Approximate values from a learned model for real and hypothetical materials

[ML-r2SCAN] Sr2HgGe (strontium mercury germanide) (space group #225): shear modulus of elasticity = 26.9 GPa
[ML-r2SCAN] YTa4GaC5 (yttrium tantalum gallium carbide) (space group #139): shear modulus of elasticity = 161 GPa
[ML-r2SCAN] ordered Ta1.5Nb0.5C (space group #164): shear modulus of elasticity = 142 GPa
[ML-r2SCAN] Rh4Ga3Ge (rhodium gallium germanide) (space group #65): shear modulus of elasticity = 60 GPa
[ML-r2SCAN] Sm2HfTiBr2O6 (space group #12): shear modulus of elasticity = 38.7 GPa
[ML-r2SCAN+U] magnesium tellurite (space group #148): shear modulus of elasticity = 21.6 GPa
[ML-r2SCAN+rVV10] Ca2HfSe4 (calcium hafnium selenide) (space group #55): shear modulus of elasticity = 29.4 GPa
[ML-r2SCAN] Pd-Ag-Ga compound PdAgGa4 (space group #123): shear modulus of elasticity = 21.3 GPa
[ML-r2SCAN] YCr6S8 (yttrium chromium sulfide) (space group #148): shear modulus of elasticity = 39.9 GPa
[ML-PBEsol] Li-La-Bi compound LiLa2Bi2 (space group #127): shear modulus of elasticity = 29.3 GPa
[ML-r2SCAN] Zr-Ni-Cu-Zn compound ZrNiCuZn (space group #99): shear modulus of elasticity = 39.9 GPa
[ML-r2SCAN] Y-Pt-Cu-Al compound YPt2CuAl (space group #119): shear modulus of elasticity = 29.7 GPa
[ML-r2SCAN] Mn-Pd-Zn compound Mn2Pd5Zn (space group #55): shear modulus of elasticity = 60 GPa
[ML-r2SCAN] Li2EuAmW4O16 (space group #13): shear modulus of elasticity = 44.5 GPa
[ML-r2SCAN+U] LuFe3O4 (space group P-4m2): shear modulus of elasticity = 35.9 GPa
[ML-r2SCAN+rVV10] La2MgMnO6 (lanthanum magnesium manganese oxide) (space group #12): shear modulus of elasticity = 76 GPa
[ML-r2SCAN] Mg19ScCu6AgPd3 (space group #71): shear modulus of elasticity = 28.8 GPa
[ML-r2SCAN] Mn-Nb-Ir compound Mn2NbIr (space group #225): shear modulus of elasticity = 78 GPa
[ML-r2SCAN+D4] CdSn3GeTe4Se (space group #156): shear modulus of elasticity = 18.5 GPa
[ML-r2SCAN] ScBe4C2N (space group P21/m): shear modulus of elasticity = 186 GPa
[ML-r2SCAN] Mn2In3GaFe6Si4 (space group #1): shear modulus of elasticity = 58 GPa
[ML-r2SCAN] CaTaSbH2F14 (space group P-1): shear modulus of elasticity = 8.9 GPa
[ML-r2SCAN] Nb4CuC3Bi (space group #156): shear modulus of elasticity = 73 GPa
[ML-r2SCAN] V-Pd-Pt compound VPd14Pt (space group #123): shear modulus of elasticity = 58 GPa